# Predictions of a model fitted to DFT for real and hypothetical materials (not simulated directly)

Ag4SiGa2 (P3m1) / ML-r2SCAN meta-GGA / bare plasma frequency ωpl 6.46 eV
rhombohedral SrMg2Au2Sn2 (R-3m) / ML-r2SCAN meta-GGA / bare plasma frequency ωpl 4.28 eV